Machine-learning estimates, not calculations

Cu(111) covered by LaGa2(10-12) by ML-r2SCAN+rVV10 → ideal work of separation 2.25 J m-2
SnS2(0001) covered by Os(0001) by ML-r2SCAN+rVV10 (remark: this method failed a lab check: work of separation) → ideal work of separation 2.29 J m-2
P4/mbm Nb3B2(111) on Cmcm YSi(111) by ML-r2SCAN+rVV10 → ideal work of separation 3.02 J m-2
KAuO2(010) covered by ZrSi(010) by ML-r2SCAN+rVV10 (remark: this method failed a lab check: work of separation) → ideal work of separation 0.29 J m-2